Q: What does ML-r²SCAN+rVV10 with HSE06 band edges give for monolayer BiOI on Pt(110) (remark: this method failed a lab check)?
A: The electron barrier is -0.31 eV.

Q: What does ML-r²SCAN+rVV10 with HSE06 band edges give for monolayer WS2 on Td-MoTe2 (remark: this method failed a lab check)?
A: The electron barrier is 0.95 eV.

Task: estimate the ML-r²SCAN+rVV10 with HSE06 band edges result for the VTe2/PbI2 monolayer junction (remark: this method failed a lab check).
Answer: electron barrier 0.61 eV

Task: estimate the ML-r²SCAN+rVV10 with HSE06 band edges result for monolayer MoSSe (Se side down) on TiN(100) (remark: this method failed a lab check).
Answer: electron barrier 0.26 eV

Task: estimate the ML-r²SCAN+rVV10 with HSE06 band edges result for the graphite/BiOI monolayer junction (remark: this method failed a lab check).
Answer: electron barrier -0.15 eV

Q: What does ML-r²SCAN+rVV10 with HSE06 band edges give for the TiC(100)/MoSi2N4 monolayer junction (remark: this method failed a lab check)?
A: The electron barrier is 0.77 eV.

Task: estimate the ML-r²SCAN+rVV10 with HSE06 band edges result for monolayer α-In2Se3 (tetrahedral In down) on Co(0001) (remark: this method failed a lab check).
Answer: electron barrier 0.14 eV

Task: estimate the ML-r²SCAN+rVV10 with HSE06 band edges result for the ZrSiS/α-In2Se3 monolayer (octahedral In down) junction (remark: this method failed a lab check).
Answer: electron barrier -0.18 eV

Q: What does ML-r²SCAN+rVV10 with HSE06 band edges give for the Ru(0001)/BiOCl monolayer junction (remark: this method failed a lab check)?
A: The electron barrier is -0.30 eV.

Task: estimate the ML-r²SCAN+rVV10 with HSE06 band edges result for the As(01-12)/GaSe monolayer junction (remark: this method failed a lab check).
Answer: electron barrier 1.06 eV

Q: What does ML-r²SCAN+rVV10 with HSE06 band edges give for the CoSi2(110)/BiOCl monolayer junction (remark: this method failed a lab check)?
A: The electron barrier is -0.02 eV.

Q: What does ML-r²SCAN+rVV10 with HSE06 band edges give for the Tl(10-10)/HfS2 monolayer junction (remark: this method failed a lab check)?
A: The electron barrier is 0.24 eV.

Q: What does ML-r²SCAN+rVV10 with HSE06 band edges give for the Ga(010)/MoTe2 monolayer junction (remark: this method failed a lab check)?
A: The electron barrier is 0.55 eV.

Task: estimate the ML-r²SCAN+rVV10 with HSE06 band edges result for the PdBi2/PbI2 monolayer junction (remark: this method failed a lab check).
Answer: electron barrier -0.31 eV

Task: estimate the ML-r²SCAN+rVV10 with HSE06 band edges result for monolayer MoSSe (Se side down) on V(110) (remark: this method failed a lab check).
Answer: electron barrier 0.97 eV

Q: What does ML-r²SCAN+rVV10 with HSE06 band edges give for the Ca2N/GaTe monolayer junction (remark: this method failed a lab check)?
A: The electron barrier is 0.48 eV.